To the reader: each result here is what a machine-learned model estimates the named functional would give, not a calculation or measurement. Some random noise has been added.

Here the binding energy (positive if they attract) (between neutral defects) for the Ta-La pair (Taᵢ–La(Ge)) in diamond-cubic germanium (Fd3̄m, no. 227) is given by ML-estimated DFT-HSE06 as 2.2 eV.
Within ML-estimated DFT-HSE06, the cumulative binding energy for the S2PV cluster in Ge (remark: all defects neutral) comes to 5.9 eV.
For a system consisting of La_Ge-Fe_Ge in zinc blende SiGe (F-43m, ordered alloy phase), the ML-estimated DFT-HSE06 binding energy (positive if they attract) (between neutral defects) is about 1.53 eV.
Applied to strontium on a lattice site complexed with fluorine on a lattice site (SrGe–FGe) in diamond-cubic germanium (No. 227), ML-estimated DFT-HSE06 gives the E_b for neutral pair from neutral constituents (positive if bound) as 3.36 eV.
Evaluating the capture energy (drop in energy on adding one neutral interstitial to the neutral cluster) for the complex formed when an extra Fe atom between lattice sites joins a complex of one vacancy and two Zn on adjoining lattice sites in germanium with ML-estimated DFT-HSE06 gives 2.0 eV.
